(121) orthorhombic SbVO3 surface [#62] / ML-r2SCAN / surface energy σ: 0.5 J/m²
Sc3AlB [Pm-3m], (100) surface / ML-r2SCAN / surface energy σ: 1.2 J/m²
TiCo4Ga3 [Im-3m], (411) surface / ML-r2SCAN / surface energy σ: 2.3 J/m²
(110) tetragonal BeMgSi2N4 surface [#82] / ML-r2SCAN / surface energy σ: 2.3 J/m²
(10-14) rhombohedral Fe8Sc surface [#148] / ML-r2SCAN / surface energy σ: 2.3 J/m²
(11-20) trigonal Fe8CrTa3 surface [#156] / ML-r2SCAN / surface energy σ: 2.8 J/m²
(010) orthorhombic NiCoFe10B8 surface [#63] / ML-r2SCAN / surface energy σ: 2.5 J/m²
(111) tetragonal Zn2TiGe surface [#123] / ML-r2SCAN / surface energy σ: 1.1 J/m²